These calculated values have been blurred a little, so none is exact

[approximate hybrid DFT (HSE06)] α-Al2O3 [R-3c], Hf on Al's site next to Hf on Al's site (remark: some electrons of Hf_Al–Hf_Al(-3) may be the host's own): (3−/2−) charge transition level above the VBM = 7.46 eV